Approximate values: calculated results with some random noise added.

Approximate HSE metastable (5+/4+) CTL below the CBM for Sc$_{Hf}$–C$_{O}$ in monoclinic HZO (Pc, alloy with ordered site occupancy) (remark: the host may rearrange around C_O–Sc_Hf(+5); C_O–Sc_Hf(+5) may not be converged): 2.8 eV.
Approximate HSE predicts the metastable (1−/2−) CTL below the CBM for N$_{O}$–N$_{O}$ in monoclinic hafnium oxide (P2$_{1}$/c) to be 3.6 eV.
Modelling Vac$_{Zr}$–Ta$_{Hf}$ in monoclinic HZO (Pc, alloy with ordered site occupancy) (remark: Ta_Hf–v_Zr can rearrange into a lower defect) with approximate HSE, one finds that the metastable (2−/3−) CTL below the CBM is about 4.37 eV.
Using approximate HSE, we find that the metastable (5+/4+) CTL below the CBM for C on O's site next to S on O's site in monoclinic HfO2 (P21/c) (remark: C_O–S_O(+4) may not be converged; a level of C_O–S_O may be missing) is about 4.09 eV.
Next is Sc$_{Hf}$–Ca$_{Hf}$ in m-hafnium oxide, where approximate HSE puts the metastable (2−/3−) CTL below the CBM at about 4.14 eV.
With approximate HSE, the metastable (5+/4+) CTL below the CBM for N$_{O}$–Mg$_{Ti}$ in anatase titanium dioxide (remark: Mg_Ti–N_O(+5) has rearranged away from the named sites; Mg_Ti–N_O(+5) may not be converged) is about 0.95 eV.
For a system consisting of F$_{O}$–C$_{O}$ in α-alumina, the approximate HSE metastable (2−/3−) CTL below the CBM is about 0.93 eV.
As for Y$_{Zr}$–Ga$_{Hf}$ in monoclinic HZO (Pc, alloy with ordered site occupancy), the metastable (1−/2−) CTL below the CBM with approximate HSE comes out at 4.17 eV.
